# Values estimated by a neural network for real and hypothetical materials (not calculations)

Formula, Space group, System, Theory, Work function Φ [eV]
(211) cubic Fe4LaSb12 surface, Im-3, -, ML-r2SCAN, 4.41
GeAsSe, P-3m1, (01-11) surface, ML-r2SCAN, 4.93
(11-20) rhombohedral CuGaHfSi2Ge2 surface, R3m, -, ML-r2SCAN, 4.53
(111) cubic Ru2ZrY surface, Fm-3m, -, ML-r2SCAN+D4, 3.29